Task: estimate the ML-r2SCAN+rVV10 result for Pb(111)/rutile-structured GeO2(100) (remark: this method failed a lab check).
Answer: Young–Dupré contact angle 95 °

Q: What does ML-r2SCAN+rVV10 shifted to the HSE06 gap give for K4InI5 (space group I4/mmm)?
A: The birefringence (λ = 589 nm) is 0.160.